| crystal | theory | remark | electron injection barrier [eV] |
|---|---|---|---|
| hexagonal La₁₀Si₈O₃(10-10)/InSe(0001) (P6₃/mmc) Schottky contact | ML-r²SCAN+rVV10 with HSE06 band edges | this method failed a lab check | 0.42 |
| cubic Ta(110)/cubic In₂O₃(100) Schottky contact | ML-r²SCAN+rVV10 with HSE06 band edges | this method failed a lab check | -0.51 |